# Neural-network predictions (not simulated directly)

At the ML-r²SCAN level, Ra2PtThSe6 [Fm-3m] shows an effective mass of electrons of 0.258 mₑ.

At the ML-r²SCAN level, Ra2HfSiO6 [Fm-3m] shows an effective mass of electrons of 0.65 mₑ.

At the ML-r2SCAN+rVV10 level, triclinic NaInSn2Br6 [P1, no. 1] shows an effective mass of electrons of 0.84 mₑ.

According to ML-r²SCAN, cubic KBaRhH6 [F-43m, no. 216] has an effective mass of electrons of 0.76 mₑ.

At the ML-r2SCAN+rVV10 level, RbLi2(NH2)3 [Cmmm] shows an effective mass of electrons of 0.48 mₑ.

According to ML-r²SCAN, monoclinic K2LiPO4 [C2/m, no. 12] has an effective mass of electrons of 0.53 mₑ.

According to ML-r²SCAN, tetragonal HfTiSn2O8 [I-4m2, no. 119] has an effective mass of electrons of 2.16 mₑ.

At the ML-r2SCAN+rVV10 level, monoclinic TcB3O8 [P21, no. 4] shows an effective mass of electrons of 15.9 mₑ.

According to ML-r2SCAN+rVV10, monoclinic Be2HgSb2I4Cl4 [C2/c, no. 15] has an effective mass of electrons of 1.17 mₑ.

According to ML-r2SCAN+rVV10, without spin-orbit coupling, over all directions, monoclinic Sn3Hf2O9F2 [C2/c, no. 15] has an effective mass of electrons of 0.41 mₑ.

According to ML-r²SCAN, triclinic Na2YP5O15 [P-1, no. 2] has an effective mass of electrons of 0.56 mₑ.

At the ML-r2SCAN+rVV10 level, triclinic Rb(H2S)(SH) [P-1, no. 2] shows an effective mass of electrons of 0.48 mₑ.